Learned estimates of DFT results for known or invented materials (not simulated directly)

Calculations on Rh$_2$RuCa$_6$ in C2/m, monoclinic with ML-r²SCAN+rVV10 yield a predicted VBM–CBM gap of 0.00 eV.
With ML-r2SCAN meta-GGA, we obtain for TiNi$_2$Be in R$\bar{3}$m, rhombohedral a predicted VBM–CBM gap of 0.00 eV.
With ML-r2SCAN meta-GGA, we obtain for Ba$_5$Sr$_2$O$_5$(O$_2$)$_2$ in I4/mmm, tetragonal a predicted VBM–CBM gap of 2.13 eV.
With ML-r2SCAN meta-GGA, we obtain for Rh$_2$Si$_3$Bi in P1, triclinic a predicted VBM–CBM gap of 0.00 eV.
Calculations on LiCs5I6 in C2/m with ML-r²SCAN+rVV10 yield a predicted VBM–CBM gap of 4.37 eV.
Calculations on Ta11V5IrRu5 in P21/m with ML-DFT-LDA yield a predicted VBM–CBM gap of 0.00 eV.
With ML-r²SCAN+rVV10, we obtain for Rb$_2$HgI$_2$Br$_2$ in P$\bar{1}$, triclinic a predicted VBM–CBM gap of 2.55 eV.
Calculations on Cs$_5$Ga$_2$Si$_3$Sb$_3$Te$_4$ in P2$_1$/m, monoclinic with ML-r2SCAN meta-GGA yield a predicted VBM–CBM gap of 1.49 eV.